Estimated by a model fitted to DFT

P-3m1 Ta2C(01-11) on P63/mmc Ru(0001) / surrogate r2SCAN+rVV10 / work of separation 4.75 J/m²
HoHg(110) on a Ba3SiO5(112) substrate / surrogate r2SCAN+rVV10 (remark: this method failed a lab check: work of separation) / work of separation 1.28 J/m²
Ho2O2Se(0001) on a BiO2(111) substrate / surrogate r2SCAN+rVV10 / work of separation 1.77 J/m²
Mg2NF(001) on a RbTmS2(0001) substrate / surrogate r2SCAN+rVV10 / work of separation 0.26 J/m²
Os(0001) on a TlInTe2(100) substrate / surrogate r2SCAN+rVV10 (remark: this method failed a lab check: work of separation) / work of separation 1.87 J/m²
Nb3Te(111) on a Ti(10-10) substrate / surrogate r2SCAN+rVV10 / work of separation 4.19 J/m²
AgGaTe2(101) on a ScAuSn(110) substrate / surrogate r2SCAN+rVV10 / work of separation 1.39 J/m²
Im-3m Na(110) on Fm-3m ZrN(100) / surrogate r2SCAN+rVV10 / work of separation 0.64 J/m²